Predictions of a model fitted to DFT for known or invented materials (not first-principles results):

[ML-DFT (r2SCAN)] ZrCu3Mg2 [C2/m]: interband part of Im ε(ω) at a photon energy of 0.5 eV = 86
[ML-DFT (r2SCAN)] yttrium nickel germanide Y2Ni12Ge7 [P-6]: interband part of Im ε(ω) at a photon energy of 0.5 eV = 92
[ML-DFT (r2SCAN)] ScTa4TiNb6Re10 [P4mm]: interband part of Im ε(ω) at a photon energy of 0.5 eV = 46
[ML-r2SCAN+rVV10] Y8AsP3Se4 [R-3m]: interband part of Im ε(ω) at a photon energy of 0.5 eV = 8